crystal & space group & case & theory & result \\
\hline
Bi$_8$O$_7$Cl$_8$ & P$\bar{4}$m2 & V$_{Bi}^{0}$, Bi-rich & ML-r2SCAN+rVV10 & defect formation enthalpy ΔH$_f$ 2.21 eV \\
LiAl6Sb6I & Pmn21 & - & ML-r2SCAN+rVV10 & bulk modulus B 44.7 GPa \\